{"compound": "orthorhombic C3 Gd1 K3 O9", "space_group": "Ama2", "method": "ML-r²SCAN and HSE06", "elastic constant (C66) [GPa]": 24.9}
{"compound": "monoclinic Al1 Ge4 La4 Ni2", "space_group": "C2/m", "method": "ML-DFT (r2SCAN)", "elastic constant (C66) [GPa]": 47.8}
{"compound": "CsYCu2OI4", "space_group": "C2/m", "method": "ML-DFT (r2SCAN)", "elastic constant (C66) [GPa]": 11.4}
{"compound": "monoclinic Li1 S4 Sn1 Zn1", "space_group": "P21/c", "method": "ML-DFT (r2SCAN)", "elastic constant (C66) [GPa]": 20.6}
{"compound": "tetragonal Pd1 Pt6 V1", "space_group": "P4/mmm", "method": "ML-DFT (r2SCAN)", "elastic constant (C66) [GPa]": 119.3}
{"compound": "monoclinic B16 S1 Se15", "space_group": "Cm", "method": "ML-r²SCAN+rVV10 and r²SCAN", "elastic constant (C66) [GPa]": 60.1}
{"compound": "tetragonal Ga3 Ge1 Nd1", "space_group": "I4mm", "method": "ML-DFT (r2SCAN)", "elastic constant (C66) [GPa]": 29.2}
{"compound": "triclinic C20H10CoO12", "space_group": "P-1", "method": "ML-r²SCAN+rVV10", "elastic constant (C66) [GPa]": 13.0}
{"compound": "orthorhombic La1 Sb2 Sn1", "space_group": "C2221", "method": "ML-r²SCAN+rVV10", "elastic constant (C66) [GPa]": 34.6}
{"compound": "tetragonal Al1 Mg3 Ni7 Sn1", "space_group": "P4/mmm", "method": "ML-DFT (r2SCAN)", "elastic constant (C66) [GPa]": 51.5}
{"compound": "orthorhombic Au1 Pd4 Se1", "space_group": "Pmmm", "method": "ML-DFT (r2SCAN)", "elastic constant (C66) [GPa]": 46.1}
{"compound": "tetragonal Cu1 Ga2 Zn1", "space_group": "P4/mmm", "method": "ML-DFT (r2SCAN)", "elastic constant (C66) [GPa]": 22.9}
{"compound": "monoclinic Ag1 Ca1 In3", "space_group": "P21/m", "method": "ML-DFT (r2SCAN)", "elastic constant (C66) [GPa]": 22.0}
{"compound": "orthorhombic Fe3 Sb5", "space_group": "Cmmm", "method": "ML-DFT (r2SCAN)", "elastic constant (C66) [GPa]": 55.3}
{"compound": "tetragonal Ag1 Au1 Ca1 Sc1", "space_group": "P4mm", "method": "ML-DFT (r2SCAN)", "elastic constant (C66) [GPa]": 32.8}
{"compound": "orthorhombic Ag9 Au17 Gd1", "space_group": "Imm2", "method": "ML-DFT (r2SCAN)", "elastic constant (C66) [GPa]": 26.9}
{"compound": "monoclinic Ir3 Pd9 Rh2 Sn8 V12", "space_group": "C2/m", "method": "ML-DFT (r2SCAN)", "elastic constant (C66) [GPa]": 70.1}
{"compound": "Ba3ZrMnFeSi20", "space_group": "C2/m", "method": "ML-DFT (r2SCAN)", "elastic constant (C66) [GPa]": 57.3}
{"compound": "orthorhombic Cr1 In1 Se3", "space_group": "Cmc21", "method": "ML-r²SCAN+rVV10", "elastic constant (C66) [GPa]": 17.0}
{"compound": "tetragonal C2H2BaO4", "space_group": "P43212", "method": "ML-r²SCAN+rVV10 and r²SCAN", "elastic constant (C66) [GPa]": 14.4}
{"compound": "orthorhombic Hf1 Ir1 Si1", "space_group": "Pnma", "method": "ML-DFT (r2SCAN)", "elastic constant (C66) [GPa]": 134.4}
{"compound": "Ga3FePdRh8", "space_group": "Cmmm", "method": "ML-DFT (r2SCAN)", "elastic constant (C66) [GPa]": 108.8}
{"compound": "tetragonal N35 Sc38 Si4", "space_group": "P4mm", "method": "ML-DFT (r2SCAN)", "elastic constant (C66) [GPa]": 150.9}
{"compound": "monoclinic C2H4N8O2Cs2", "space_group": "P21/c", "method": "ML-r²SCAN+rVV10", "elastic constant (C66) [GPa]": 9.4}